# Machine-learning estimates for real and hypothetical materials

Within ML-r2SCAN meta-GGA, Li9Ag3Mo4O12F12 [Pm] is found to have an ε_s of 10.8.
Pd4Ta5P4 [R-3c] was studied in ML-r2SCAN meta-GGA, where its intrinsic resistivity at 300 K equals 99 micro-ohm cm.
Within ML-HSE06 hybrid DFT, Al3NdN4 [Pm] (remark: 4f levels left out) is found to have an estimated band gap of 3.07 eV.
SiSrAlZrOxNy glass (Si:Sr:Al:Zr = 28:26:23:23, O:N = 89:11) was studied in ML-r2SCAN meta-GGA (remark: a learned potential made the glass), where its DC dielectric constant equals 11.4.